Estimated by a model fitted to DFT

Formula  Symmetry  Case  Functional  Result
monoclinic HfO2  -  Ca_Hf-Fe_i complex  ML-predicted HSE06  binding energy (positive if they attract) (between neutral defects) 5.02 eV
C  Fd-3m  Sb(C) diffusing via V(C), q = 0, diamond-cubic  estimated r2SCAN  migration barrier 10.28 eV
Si-I  -  antimony on the silicon site paired with an iron interstitial  estimated HSE06  stabilization energy of the pair in Sb_Si(+1) + Fe_i(+1) → Sb_Si–Fe_i(+2) -0.4 eV
wurtzite GaN  -  1NN complex of Ni at an interstitial site with one Al atom in place of a host Ga atom  surrogate HSE06  energy lowering upon pairing, Al_Ga(0) + Ni_i(+1) → Al_Ga–Ni_i(+1) 0 eV